Machine-learning estimates, not calculations

Fm-3m CoSi2(110) on R-3 La4Ti3O12(10-14) by ML-estimated r2SCAN+rVV10 (remark: this method failed a lab check: work of separation) => W$_{sep}$ 1.1 J/m2
BeTe(110) (F$\bar{4}$3m) with a SrN$_{2}$O$_{6}$(110) (Pa$\bar{3}$) overlayer by ML-estimated r2SCAN+rVV10 => W$_{sep}$ 0.4 J/m2
Hf$_{5}$Ge$_{3}$(10$\bar{1}$0) (P6$_{3}$/mcm) with a Pt$_{2}$Si(112) (I4/mmm) overlayer by ML-estimated r2SCAN+rVV10 => W$_{sep}$ 4.1 J/m2
HfGeO$_{4}$(001) (I4$_{1}$/a) with a BAs(100) (F$\bar{4}$3m) overlayer by ML-estimated r2SCAN+rVV10 => W$_{sep}$ 1.9 J/m2
PbTe(111) (Fm$\bar{3}$m) with a BaS$_{3}$(101) (P$\bar{4}$2$_{1}$m) overlayer by ML-estimated r2SCAN+rVV10 => W$_{sep}$ 0.5 J/m2
AlAs(111)A (F$\bar{4}$3m) with a HfTe$_{2}$(0001) (P$\bar{3}$m1) overlayer by ML-estimated r2SCAN+rVV10 (remark: this method failed a lab check: work of separation) => W$_{sep}$ 0.6 J/m2
TiRu(111) (Pm$\bar{3}$m) with a Cu$_{2}$SnTe$_{3}$(101) (Imm2) overlayer by ML-estimated r2SCAN+rVV10 => W$_{sep}$ 3 J/m2
BaCO$_{3}$(001) (Pnma) with a CuCl(110) (F$\bar{4}$3m) overlayer by ML-estimated r2SCAN+rVV10 => W$_{sep}$ 0.3 J/m2
Pnnm Ti2Se(100) on R-3m PdCoO2(01-12) by ML-estimated r2SCAN+rVV10 => W$_{sep}$ 3 J/m2
Co$_{2}$MnAl(110) (Fm$\bar{3}$m) with a ZrIr$_{3}$(111) (Pm$\bar{3}$m) overlayer by ML-estimated r2SCAN+rVV10 => W$_{sep}$ 4.7 J/m2
CoSn$_{2}$(100) (I4/mcm) with a Mn$_{2}$Au(110) (I4/mmm) overlayer by ML-estimated r2SCAN+rVV10 => W$_{sep}$ 1.7 J/m2
TiGa$_{3}$(101) (I4/mmm) with an Y$_{2}$BiO$_{2}$(101) (I4/mmm) overlayer by ML-estimated r2SCAN+rVV10 => W$_{sep}$ 1.5 J/m2
MgF$_{2}$(110) (P4$_{2}$/mnm) with a Mg$_{2}$Si(110) (Fm$\bar{3}$m) overlayer by ML-estimated r2SCAN+rVV10 => W$_{sep}$ 1 J/m2
BaTiO$_{3}$(100) (P4mm) with an Au$_{2}$O$_{3}$(110) (Fdd2) overlayer by ML-estimated r2SCAN+rVV10 => W$_{sep}$ 2.1 J/m2
Mg(0001) deposited on CaCO$_{3}$(10$\bar{1}$4) by ML-estimated r2SCAN+rVV10 (remark: this method failed a lab check: a work of adhesion's change between two substrates) => W$_{sep}$ 0.5 J/m2
TeO$_{2}$(100) (P4$_{1}$2$_{1}$2) with a VS$_{4}$(11$\bar{1}$) (C2/c) overlayer by ML-estimated r2SCAN+rVV10 => W$_{sep}$ 0.2 J/m2